Estimates, from a fitted model

# ML-estimated E_g [electron-volts]; ML-estimated static permittivity
Ca15Cd3P2Se12S11: 2.70 12.8
Fe0.2Co0.8Sb2O4: 2.18 11.7
Sb2Se2.28S0.72: 1.23 85
CaS0.2Te0.8 [Fm-3m]: 3.62 11.0
GeS0.51Se0.49: 1.35 20.1
RbInPbSe3: 1.65 16.7
YPSe4: 1.94 10.4
Si0.91Ge0.002Ti0.018Bi0.08Te: 0.88 22.0
Ga2Ir4Ge4F: 0.85 24.9
Dy4Si2S1.8Se1.2O7: 3.23 13.9
Fe2CO5: 2.39 17.4
GeTe1.97Se0.03: 0.35 16.1
Li0.29Ag0.71BiPbSe3: 0.43 102
Sr3Mo2O7F2: 3.18 10.6
Zr0.4Sn0.6O2: 4.50 16.8
ZnSiSb2: 1.18 14.1
HgSnS3: 1.82 19.0
Er3B(SO)3: 2.69 15.6
YbCoS [P2_1/c, No. 14]: 0.30 20.5
Sr2Co3PF7: 2.53 9.0
CaEu2O4: 3.62 18.3
AsPIr: 1.03 21.9
K5As8 [P2_1/c, No. 14]: 0.92 10.5
CaSbBrO2: 3.59 11.9